crystal & method & remark & n-SBH [eV] \\
\hline
Mo₃Os on a Ge(001) substrate & ML-r2SCAN with HSE06 band edges & this method failed a lab check & 0.60 \\
ZrSi on a GaN(000-1) substrate & ML-r2SCAN with HSE06 band edges & this method failed a lab check & 0.42 \\
MoN on a β-Ga₂O₃(001) substrate & ML-r2SCAN with HSE06 band edges & this method failed a lab check & 0.36 \\
YGa₂ on an AlAs(001) substrate & ML-r2SCAN with HSE06 band edges & this method failed a lab check & 0.58 \\
Mg₅Ga₂ on a Ge(110) substrate & ML-r2SCAN with HSE06 band edges & this method failed a lab check & 0.58 \\
PdAs₂ on a GaN(10-10) substrate & ML-r2SCAN with HSE06 band edges & this method failed a lab check & 1.22 \\
ScNiGa₂ on a BAs(001) substrate & ML-r2SCAN with HSE06 band edges & this method failed a lab check & 1.07 \\
TaRh₃ on an InAlAs₂(110) substrate & ML-r2SCAN with HSE06 band edges & this method failed a lab check & 0.57 \\
MoRh₃ on a diamond(111) substrate & ML-r2SCAN with HSE06 band edges & this method failed a lab check & 4.28 \\
TaNi₂Ga on a Ge(001) substrate & ML-r2SCAN with HSE06 band edges & this method failed a lab check & 0.52 \\
CoGa₃ on a ZnO(0001) substrate & ML-r2SCAN with HSE06 band edges & this method failed a lab check & 0.03 \\
ZrGa₂ on an AlN(000-1) substrate & ML-r2SCAN with HSE06 band edges & this method failed a lab check & 2.39 \\
PtGe on GaP(001) & ML-r2SCAN with HSE06 band edges & this method failed a lab check & 1.35 \\
ScRh on a 6H-SiC(000-1) substrate & ML-r2SCAN with HSE06 band edges & this method failed a lab check & 1.58 \\
TaRh₃ on a Si(111) substrate, with interfacial Se & ML-r2SCAN with HSE06 band edges & this method failed a lab check & 0.54 \\
Ti₂Cu₃ on an AlGaN₂(10-10) substrate & ML-r2SCAN with HSE06 band edges & this method failed a lab check & 1.34 \\
Ta₂Co on a Ga₂AsSb(110) substrate & ML-r2SCAN with HSE06 band edges & this method failed a lab check & 0.10 \\
Be4B on InAlAs2(110) & ML-r2SCAN with HSE06 band edges & this method failed a lab check & 0.24 \\
Co₂P on a CdS(10-10) substrate & ML-r2SCAN with HSE06 band edges & this method failed a lab check & 0.29 \\
Eu on a Ge(111) substrate & ML-r2SCAN with HSE06 band edges & this method failed a lab check & 0.51 \\
ReO₃ on a 4H-SiC(000-1) substrate & ML-r2SCAN with HSE06 band edges & this method failed a lab check & 2.09 \\
Lu₅Si₃ on a Si(001) substrate & ML-r2SCAN with HSE06 band edges & this method failed a lab check & 0.18 \\
Ta₅Sb₄ on a Ge(110) substrate & ML-r2SCAN with HSE06 band edges & this method failed a lab check & 0.61 \\
LaPd₃ on a GaN(000-1) substrate & ML-r2SCAN with HSE06 band edges & this method failed a lab check & 1.72 \\
MgAg on a H-terminated diamond(001) substrate & ML-r2SCAN with HSE06 band edges & this method failed a lab check & 4.61 \\
V₂C on a GaSb(001) substrate & ML-r2SCAN with HSE06 band edges & this method failed a lab check & 0.41 \\
LaRh2 on AlGaSb2(001) & ML-r2SCAN with HSE06 band edges & this method failed a lab check & 0.26 \\
ScRh₃ on a N-terminated diamond(110) substrate & ML-r2SCAN with HSE06 band edges & this method failed a lab check & 2.61 \\
MoRh3 on F-terminated diamond(001) & ML-r2SCAN with HSE06 band edges & this method failed a lab check & 1.30 \\
ScGa₂ on a GaN(0001) substrate & ML-r2SCAN with HSE06 band edges & this method failed a lab check & 0.72 \\
Nb₃Ga on an In₂AsP(001) substrate & ML-r2SCAN with HSE06 band edges & this method failed a lab check & -0.03 \\
TiCu on a 6H-SiC(000-1) substrate & ML-r2SCAN with HSE06 band edges & this method failed a lab check & 0.80 \\